{"formula": "La4InAlTiTa4O20", "sg": "P-1", "xc": "ML-r2SCAN shifted to the HSE06 gap", "η_max of an ideal 0.5 μm thick solar cell (direct transitions only) [%]": 4.8}
{"formula": "Cs21Zn7Ga2O20", "sg": "No. 15", "xc": "ML-r2SCAN shifted to the HSE06 gap", "η_max of an ideal 0.5 μm thick solar cell (direct transitions only) [%]": 13.9}
{"formula": "Ca3Ti(VN4)4", "sg": "No. 6", "xc": "ML-r2SCAN+U shifted to the HSE06 gap", "η_max of an ideal 0.5 μm thick solar cell (direct transitions only) [%]": 25.2}
{"formula": "Ba5Nb2O9(O2)", "sg": "No. 42", "xc": "ML-r2SCAN+rVV10 shifted to the HSE06 gap", "η_max of an ideal 0.5 μm thick solar cell (direct transitions only) [%]": 0.1}
{"formula": "Th2Ga2Bi2O9", "sg": "No. 146", "xc": "ML-r2SCAN shifted to the HSE06 gap", "η_max of an ideal 0.5 μm thick solar cell (direct transitions only) [%]": 3.6}
{"formula": "Hf6H8S2O6", "sg": "No. 2", "xc": "ML-r2SCAN+rVV10 shifted to the HSE06 gap", "η_max of an ideal 0.5 μm thick solar cell (direct transitions only) [%]": 1.3}
{"formula": "Li2VPPbO7", "sg": "Imm2", "xc": "ML-r2SCAN shifted to the HSE06 gap", "η_max of an ideal 0.5 μm thick solar cell (direct transitions only) [%]": 0.1}
{"formula": "C12H20N2O", "sg": "No. 4", "xc": "ML-r2SCAN+rVV10 shifted to the HSE06 gap", "η_max of an ideal 0.5 μm thick solar cell (direct transitions only) [%]": 0.0}
{"formula": "KNdP4O12", "sg": "P21", "xc": "ML-r2SCAN shifted to the HSE06 gap", "η_max of an ideal 0.5 μm thick solar cell (direct transitions only) [%]": 0.0}
{"formula": "C18H13FN2O2", "sg": "P-1", "xc": "ML-r2SCAN+rVV10 shifted to the HSE06 gap", "η_max of an ideal 0.5 μm thick solar cell (direct transitions only) [%]": 1.2}
{"formula": "TlNa2NbS4", "sg": "I-42m", "xc": "ML-r2SCAN+rVV10 shifted to the HSE06 gap", "η_max of an ideal 0.5 μm thick solar cell (direct transitions only) [%]": 4.7}
{"formula": "BaGaPdF6", "sg": "No. 1", "xc": "ML-r2SCAN shifted to the HSE06 gap", "η_max of an ideal 0.5 μm thick solar cell (direct transitions only) [%]": 3.0}
{"formula": "Li3CuNb4O12", "sg": "No. 1", "xc": "ML-r2SCAN shifted to the HSE06 gap", "η_max of an ideal 0.5 μm thick solar cell (direct transitions only) [%]": 11.3}
{"formula": "Bi3YO7", "sg": "No. 4", "xc": "ML-r2SCAN+U shifted to the HSE06 gap", "η_max of an ideal 0.5 μm thick solar cell (direct transitions only) [%]": 19.9}
{"formula": "Ag2NaAsS4", "sg": "No. 19", "xc": "ML-r2SCAN shifted to the HSE06 gap", "η_max of an ideal 0.5 μm thick solar cell (direct transitions only) [%]": 16.0}
{"formula": "RaMnF6", "sg": "No. 12", "xc": "ML-r2SCAN+U shifted to the HSE06 gap", "η_max of an ideal 0.5 μm thick solar cell (direct transitions only) [%]": 0.0}
{"formula": "Bi2Te2S", "sg": "No. 11", "xc": "ML-r2SCAN+rVV10 shifted to the HSE06 gap", "η_max of an ideal 0.5 μm thick solar cell (direct transitions only) [%]": 15.4}
{"formula": "Tl2PbIn2Br6", "sg": "No. 1", "xc": "ML-r2SCAN+rVV10 shifted to the HSE06 gap", "η_max of an ideal 0.5 μm thick solar cell (direct transitions only) [%]": 6.3}
{"formula": "SrCuAlTe3", "sg": "No. 11", "xc": "ML-r2SCAN+rVV10 shifted to the HSE06 gap", "η_max of an ideal 0.5 μm thick solar cell (direct transitions only) [%]": 20.1}
{"formula": "Mg2NbN3", "sg": "No. 36", "xc": "ML-r2SCAN shifted to the HSE06 gap", "η_max of an ideal 0.5 μm thick solar cell (direct transitions only) [%]": 0.1}
{"formula": "Rb3Bi5Cu2S10", "sg": "Pnnm", "xc": "ML-r2SCAN+rVV10 shifted to the HSE06 gap", "η_max of an ideal 0.5 μm thick solar cell (direct transitions only) [%]": 21.2}
{"formula": "NaFr3(SeO4)2", "sg": "P-3m1", "xc": "ML-r2SCAN shifted to the HSE06 gap", "η_max of an ideal 0.5 μm thick solar cell (direct transitions only) [%]": 0.0}
{"formula": "CsRbNaScF6", "sg": "No. 64", "xc": "ML-r2SCAN+U shifted to the HSE06 gap", "η_max of an ideal 0.5 μm thick solar cell (direct transitions only) [%]": 0.0}
{"formula": "Tl8At2Br3Cl3", "sg": "No. 147", "xc": "ML-r2SCAN+rVV10 shifted to the HSE06 gap", "η_max of an ideal 0.5 μm thick solar cell (direct transitions only) [%]": 8.1}
{"formula": "SrGeF6", "sg": "P1", "xc": "ML-r2SCAN+U shifted to the HSE06 gap", "η_max of an ideal 0.5 μm thick solar cell (direct transitions only) [%]": 0.0}
{"formula": "KRhTeO6", "sg": "No. 149", "xc": "ML-r2SCAN shifted to the HSE06 gap", "η_max of an ideal 0.5 μm thick solar cell (direct transitions only) [%]": 24.5}
{"formula": "KCdBe2(LuO3)2F", "sg": "No. 163", "xc": "ML-r2SCAN shifted to the HSE06 gap", "η_max of an ideal 0.5 μm thick solar cell (direct transitions only) [%]": 0.0}
{"formula": "C12H9Cl4P2O2", "sg": "No. 2", "xc": "ML-r2SCAN+rVV10 shifted to the HSE06 gap", "η_max of an ideal 0.5 μm thick solar cell (direct transitions only) [%]": 0.2}
{"formula": "Pb2Tb2O7", "sg": "Fd-3m", "xc": "ML-r2SCAN shifted to the HSE06 gap", "η_max of an ideal 0.5 μm thick solar cell (direct transitions only) [%]": 6.1}
{"formula": "Ga2GeTe6", "sg": "No. 15", "xc": "ML-r2SCAN+rVV10 shifted to the HSE06 gap", "η_max of an ideal 0.5 μm thick solar cell (direct transitions only) [%]": 28.2}
{"formula": "rubidium metaborate (RbBO2)", "sg": "No. 167", "xc": "ML-r2SCAN shifted to the HSE06 gap", "η_max of an ideal 0.5 μm thick solar cell (direct transitions only) [%]": 0.0}
{"formula": "Y2O2FBr", "sg": "No. 99", "xc": "ML-r2SCAN+rVV10 shifted to the HSE06 gap", "η_max of an ideal 0.5 μm thick solar cell (direct transitions only) [%]": 0.0}